Surrogate-model predictions for real and hypothetical materials

ML-r²SCAN with HSE06 band edges gives MgCu2 deposited on O-terminated diamond(110) (remark: this method failed a lab check) an Ec − EF at the interface of 3.79 eV. ML-r²SCAN with HSE06 band edges predicts that IrGa deposited on Si(001) (remark: this method failed a lab check) has an Ec − EF at the interface of 0.64 eV.